a MgAg(110) (Pm-3m) contact to GaSb(111)A (F-43m) was studied in ML-r²SCAN+rVV10 with HSE06 band edges (remark: this method failed a lab check), where its hole barrier equals 0.08 eV.